ML-HSE06 + SOC gives the junction between InxGa1−xP (x = 0.8125) and Hg0.375Zn0.625S0.0625Se0.9375 on In0.3125Ga0.6875Sb(001) (remark: this method failed a lab check) a conduction-band edge of Hg0.375Zn0.625S0.0625Se0.9375 above that of In0.8125Ga0.1875P of -0.29 eV.
ML-r²SCAN with HSE06 band edges predicts that magnesium-site vanadium in Mg2PN3 (Cmc21, orthorhombic) (remark: further charges may be stable) has an ε(0/-1) − Ev of 4.22 eV.
ML-HSE06 with spin-orbit coupling where it matters, over all directions gives Ba9Zr5Si2Sn2N18 (C2/m) (carriers: electrons) a me* of 0.70 m₀.
ML-r²SCAN with HSE06's shift gives melt-quenched amorphous Hf-Si-Al-O (cation ratio Hf:Si:Al = 84:13:3) (remark: a learned potential made the glass; this method failed a lab check) a predicted Eg (Tauc) of 5.60 eV.
ML-r²SCAN gives an amorphous SiO2/HfO2 stack with an oxide layer whose cations are 50% actinium and 50% tantalum (remark: a learned potential made the glass; this method failed a lab check; the HfO2 is largely crystalline) a threshold voltage shift of -0.376 V.
ML-r²SCAN gives TmV5 (P6/mmm) (remark: 4f levels left out) a predicted E_gap of 0.00 eV.
ML-r²SCAN gives Hf2Zr6TiPd3(101) (P4/mmm, tetragonal) a surface energy per unit area of 1.88 J/m^2.
ML-r²SCAN+rVV10 with HSE06 band edges predicts that arsenic-site germanium in ordered In0.25Ga0.75As (P-43m, cubic) (remark: further charges may be stable) has an ε(0/-1) − Ev of 0.03 eV.